Q: What does ML-r2SCAN meta-GGA give for Au₂Ca₇Pt₂TaW₃ (I4̄)?
A: The plasma frequency is 2.3 eV.

Q: What does ML-r2SCAN meta-GGA give for ordered Ti₀.₅Hf₀.₅B₂ (P6/mmm)?
A: The plasma energy in r2SCAN is 4.4 eV.

Task: estimate the ML-r2SCAN meta-GGA result for CoPd₂Zr₆ (P6̄2m).
Answer: plasma frequency 3.0 eV

Task: estimate the ML-r2SCAN meta-GGA result for AuHf₃La₁₅ScZr₈ (Immm).
Answer: plasma frequency 2.3 eV

Task: estimate the ML-r2SCAN meta-GGA result for Sr2LiCo3Cu2 (P-3m1).
Answer: plasma frequency 3.6 eV

Task: estimate the ML-r2SCAN meta-GGA result for Mg₄NiRh₃Sr₂ (P4̄m2).
Answer: plasma frequency 3.5 eV

Q: What does ML-r2SCAN meta-GGA give for Cu₂FeSc₄ (R3̄m)?
A: The plasma frequency is 2.6 eV.

Q: What does ML-r2SCAN meta-GGA give for Ag₂LaMg₂₇Pb₃Y₃ (R3̄m)?
A: The plasma frequency is 2.9 eV.

Q: What does ML-r2SCAN meta-GGA give for InMn₈V₃ (P3̄)?
A: The plasma frequency is 2.0 eV.

Q: What does ML-r2SCAN meta-GGA give for Au₁₄YZn (P1)?
A: The plasma frequency is 5.0 eV.

Q: What does ML-r2SCAN meta-GGA give for MnScTi₂ (Cmcm)?
A: The plasma frequency is 2.2 eV.

Task: estimate the ML-r2SCAN meta-GGA result for CoMn₂S₄ (Imma).
Answer: plasma frequency 1.8 eV

Task: estimate the ML-r2SCAN meta-GGA result for Sc3RhAl2 (P4/mmm).
Answer: plasma frequency 3.4 eV

Q: What does ML-r2SCAN meta-GGA give for FeMgTa (I4)?
A: The plasma frequency is 2.5 eV.

Q: What does ML-r2SCAN meta-GGA give for Ca₂Cu₃Rh (R3̄m)?
A: The plasma frequency is 4.1 eV.

Task: estimate the ML-r2SCAN meta-GGA result for AlMgPt₂Sr₂ (Ibam).
Answer: plasma frequency 3.7 eV